None of the values below was calculated or measured; each is a machine-learned estimate of what the named method would yield. Some random noise has been added.

In this work, the neutral complex binding energy for interstitial O and the O vacancy in adjacent positions in the HfO2 (Pca21) lattice at the surrogate HSE06 level is 7.6 eV.
The value we adopt for the surrogate r2SCAN work of separation (relaxed, with the impurity staying on whichever surface gives the lower energy) of the interface between Pd(111) and CrB-type VB(111) containing 0.38 ML of Mg (remark: not checked against measurements) is 2.68 J/m2.
In the case of a vacant site bordered by two Be and one Se in substitutional positions in Ge (Fd-3m), the total complex binding energy (summed formation energies of the neutral constituents minus that of the neutral cluster) from surrogate HSE06 is 3.4 eV.
If surrogate r2SCAN is used for the TiPdGe/Si(001) heterointerface hosting a single C atom replacing Si (remark: an idealized interface), the resulting segregation energy (dopant energy at the best interface site minus that inside the semiconductor) is -1.0 eV.
The neutral complex binding energy obtained with surrogate HSE06 for the 1NN complex of vanadium at a site normally held by Ge with substitutional Y on the Si site in SiGe, ordered as zinc blende (the real alloy is random) is about 3.2 eV.
Estimated segregation energy (final minus initial energy as the dopant leaves the semiconductor interior for the best interface site) for Sb on a host lattice site at an interface site in the HfN/Ge(110) stack (remark: an idealized interface) (surrogate r2SCAN): -1.51 eV.
[surrogate r2SCAN+rVV10] The relaxed work of adhesion for the Sn(100)/corundum-type Al2O3(0001) interface with 3/4 ML of B (remark: this method failed a lab check: a work of adhesion's change between two substrates) is about 1.1 J/m².
Density functional theory with surrogate HSE06 puts the pair binding energy (neutral charge states, negative if unbound) for interstitial S adjacent to an extra S atom between lattice sites in cubic BN at 4.34 eV.
The entry for the first-neighbour pair formed by the Co interstitial and the Zr-on-Si substitution in silicon records the surrogate HSE06 neutral-pair binding energy as 1.7 eV.
If surrogate r2SCAN is used for the interface between TiAl(101) and CaZrO3(001) (orthorhombic perovskite structure) containing a sheet density of 8.7e14 F atoms per cm² (remark: not checked against measurements), the resulting relaxed adhesion energy (work per area to split the interface, minimized over which surface keeps the impurity) is 1.06 J/m².
Surrogate r2SCAN interface segregation energy (lowest-energy interface site minus semiconductor bulk site) for the Cr_i defect in the interfacial region of amorphous TiZrO4/Ge(001) (remark: an idealized interface; a learned potential made the glass): -2.1 eV.
Surrogate r2SCAN+rVV10 relaxed separation work for the Pt(111)/MgO(110) (rock salt structure) junction incorporating an amount of B equivalent to 0.62 ML (remark: this method failed a lab check: a work of adhesion's change between two substrates): 2.8 J/m².
Within surrogate r2SCAN, the work of separation (relaxed separated slabs minus the joined interface, per unit area, with the impurity on its preferred side) for a layer of TiN(001) on a substrate of FeSi-type CoSi(110) with O at a coverage of 0.42 ML sandwiched between them (remark: not checked against measurements) comes to 1.0 J/m².
System: anti-CdI2-type Ta2C(0001) covered first with C at a dose of 3.4e14 cm^-2 and then with Ir(111) (remark: this method has passed no lab check, and failed one on pairs that react); functional: surrogate r2SCAN+rVV10; relaxed work of adhesion: 5.9 J/m2.
For the HfGe (FeB type)/Si(110) heterointerface hosting the Sn_Si substitutional defect (remark: an idealized interface), the energy of segregation (dopant at the optimal interface site minus dopant in the semiconductor) expected from surrogate r2SCAN is -0.89 eV.
For the relaxed work of adhesion for the Rh(111)-on-rock salt-type VN(001) interface carrying S impurities at 1.1e15 cm⁻² (remark: this method has passed no lab check, and failed one on pairs that react), the surrogate r2SCAN+rVV10 value is about 0.9 J/m2.
Checked the surrogate HSE06 pair dissociation energy (energy needed to split the neutral pair into isolated neutral defects) for the Ru-on-Si substitution in the first coordination shell of substitutional W on the Si site in SiGe, ordered as zinc blende (the real alloy is random) and got 0.21 eV.
For reference, the surrogate HSE06 pairing energy (isolated neutral defects minus neutral pair, positive if bound) for one H atom in place of a host N atom and Bi substituting for N side by side in cubic BN is 1.25 eV.
